Estimates for ideal, clean interfaces

We ran estimated r2SCAN+rVV10 on the tetragonal In(101)/hexagonal WC(10-11) interface and found that its separation work is 2.48 J m⁻².